Properties predicted by machine learning for possibly hypothetical materials:

Y7ZrSi8O28 (P1), O on Si's site by ML-DFT-HSE06 (remark: further charges may be stable) => ε(0/+) − E_v 0.47 eV
MgBeSe2 (I-42d), La atom occupying a Mg lattice site (La_Mg) by ML-DD-RSH-CAM (remark: further charges may be stable) => ε(0/+) − E_v 3.52 eV
CaO (Fm-3m), Co atom occupying a Ca lattice site (Co_Ca) by ML-DFT-HSE06 (remark: further charges may be stable) => ε(0/+) − E_v 1.36 eV
Pr5Si2O8(SeO3)3F (P-1), O on F's site by ML-DFT-HSE06 (remark: further charges may be stable; 4f levels left out) => ε(0/+) − E_v 0.44 eV
GaAs (F-43m), native As interstitial (As_i) by ML-r2SCAN with HSE06 band edges (remark: further charges may be stable) => ε(0/+) − E_v 0.56 eV
C7H9N3O2 (P-1), native O interstitial (O_i) by ML-r2SCAN with HSE06 band edges (remark: further charges may be stable) => ε(0/+) − E_v 0.54 eV
ordered GaSb0.25P0.75 (P-43m), Sb antisite on the Ga site (Sb_Ga) by ML-DFT-HSE06 (remark: further charges may be stable) => ε(0/+) − E_v 0.93 eV
CaGa2As2 (P63/mmc), native As interstitial (As_i) by ML-DFT-HSE06 (remark: further charges may be stable) => ε(0/+) − E_v 0.01 eV
Ga3AlAs4 (P-43m), interstitial As by ML-r2SCAN with HSE06 band edges (remark: further charges may be stable) => ε(0/+) − E_v 0.83 eV
HfOSe (P213), native O interstitial (O_i) by ML-r2SCAN with HSE06 band edges (remark: further charges may be stable) => ε(0/+) − E_v 0.30 eV
Sr6Zn5In3Si31P7 (P3m1), In antisite on the Sr site (In_Sr) by ML-DFT-HSE06 (remark: further charges may be stable) => ε(0/+) − E_v 0.32 eV
KLi4NbO5 (P-1), N atom occupying an O lattice site (N_O) by ML-DFT-HSE06 (remark: further charges may be stable) => ε(0/+) − E_v 1.41 eV
Sr7Hf(BO3)6 (R-3), Ta atom occupying a Hf lattice site (Ta_Hf) by ML-DFT-HSE06 (remark: further charges may be stable) => ε(0/+) − E_v 3.86 eV
Zn2TaN3 (Cmc21), Zn antisite on the N site (Zn_N) by ML-DD-RSH-CAM (remark: further charges may be stable) => ε(0/+) − E_v 2.82 eV
C7H13N3O5 (P21), interstitial O by ML-DFT-HSE06 (remark: further charges may be stable) => ε(0/+) − E_v 0.82 eV
ScBO3 (R-3c), Si atom occupying a B lattice site (Si_B) by ML-DFT-HSE06 (remark: further charges may be stable) => ε(0/+) − E_v 4.96 eV